Every entry in this file is a machine-learned estimate of what the listed functional would return, not a calculated or measured result. Some random noise has been added.

ML-estimated r²SCAN relaxed interfacial work of separation for an interface holding 2/3 ML of B between Cu3Au (111) and ZrO2 (101) (tetragonal zirconia structure) (remark: not checked against measurements): about 1.0 J m-2.
We report the ML-estimated r²SCAN work of separation (relaxed, with the impurity staying on whichever surface gives the lower energy) for the In (101)/TiSi2 (010) (C54 structure) interface with Si impurities at 3.7e14 cm⁻² (remark: not checked against measurements) as about 1.0 J m-2.
Turning to the Pd (111)/PtCoO2 (11-20) (delafossite type) interface with Si at a dose of 4.3e14 cm^-2 (remark: not checked against measurements), the ML-estimated r²SCAN interfacial work of separation (both surfaces relaxed, impurity retained by the one that binds it more strongly) amounts to 2.7 J m-2.
Result for Cu (111) bonded to Ti2N (111) (anti-rutile type) with Zr at an areal density of 7.8 nm^-2 in between (remark: not checked against measurements), ML-estimated r²SCAN level, relaxed separation work: 3.0 J m-2.
As for Ta-terminated Ta2N (0001) (ε-Fe2N type) coated with Sn (100), with a sheet density of 2.5e14 Cl atoms per cm² at the boundary (remark: this method has passed no lab check, and failed one on pairs that react), the relaxed work of separation with ML-estimated r2SCAN+rVV10 comes out at 2.3 J m-2.
For Cr (110)/HfO2 (111) (baddeleyite structure) with 8.2e14 F atoms per square centimetre between film and substrate (remark: not checked against measurements), the impurity-modified work of separation expected from ML-estimated r²SCAN is 1.50 J m-2.
Based on ML-estimated r2SCAN+rVV10, the film-substrate work of separation (including relaxation, with the impurity remaining on the surface where it is more stable) for Sn (100)/MoB (110) (α-MoB type) with 8.1e14 atoms/cm² of S between film and substrate (remark: this method has passed no lab check, and failed one on pairs that react) is estimated at about 0.61 J m-2.
With the ML-estimated r²SCAN functional, the relaxed separation work (lower of the values for leaving the impurity on the film or on the substrate) for Cu (001) deposited over a sheet density of 2.8e14 Mg atoms per cm² on VN (110) (rock salt type) (remark: not checked against measurements) works out to 1.87 J m-2.
When the W (110)/La2SiO5 (-101) (X1 oxyorthosilicate type) boundary decorated with 11.7 B atoms per square nanometre (remark: not checked against measurements) is treated with ML-estimated r²SCAN, the relaxed film-substrate work of separation is 0.5 J m-2.
In ML-estimated r²SCAN, the work of adhesion (energy per area to part the interface into relaxed surfaces, leaving the impurity where the energy is lower) associated with the In (101)-on-TiO2-terminated SrTiO3 (001) (cubic perovskite type) interface carrying 9.2e14 F atoms per square centimetre (remark: not checked against measurements) is 0.91 J m-2.
Here the relaxed work of adhesion for an overlayer of Ir (111) on Ta2O5 (111) (B-type pentoxide type) with 1/4 ML of Cl at the buried interface (remark: this method failed a lab check: a work of adhesion's change between two substrates) is given by ML-estimated r2SCAN+rVV10 as about 0.4 J m-2.
The entry for Ag (001) bonded to VC (001) (rock salt type) with 5.2 atoms of S per square nanometre in between (remark: this method has passed no lab check, and failed one on pairs that react) records the ML-estimated r2SCAN+rVV10 relaxed separation work as 0.7 J m-2.
Modelling the Cr (110)/Ta2C (0001) (anti-CdI2 type) junction incorporating H at 3.3 atoms per nm² (remark: this method has passed no lab check, and failed one on pairs that react) with ML-estimated r2SCAN+rVV10, one finds that the relaxed work of adhesion is 4.9 J m-2.
For a layer of Ag (111) on a substrate of Mo-terminated Mo3Si (001) (A15 type) with N impurities at 4.2e14 cm⁻² sandwiched between them (remark: not checked against measurements), the interfacial work of separation (both surfaces relaxed, impurity retained by the one that binds it more strongly) expected from ML-estimated r²SCAN is 1.1 J m-2.
According to ML-estimated r2SCAN+rVV10, the work of separation (relaxed separated slabs minus the joined interface, per unit area, with the impurity on its preferred side) for the Be (0001)/Nb-terminated NbB2 (0001) (aluminium diboride type) interface after the addition of F impurities at 1.4e15 cm⁻² (remark: this method has passed no lab check, and failed one on pairs that react) equals 0.4 J m-2.
Density functional theory with ML-estimated r2SCAN+rVV10 puts the relaxed work of separation for the Sn (100)/ZrO2 (110) (polar orthorhombic hafnia structure) junction incorporating 7.2e14 atoms/cm² of Cl (remark: this method failed a lab check: a work of adhesion's change between two substrates) at 1.2 J m-2.
We report the ML-estimated r2SCAN+rVV10 relaxed work of separation (cost per unit area of detaching the film, with the impurity on the more favourable face) for the interface between Mg (0001) and ZrC (001) (rock salt type) containing an amount of Ti equivalent to 1/2 ML (remark: this method has passed no lab check, and failed one on pairs that react) as about 1.5 J m-2.
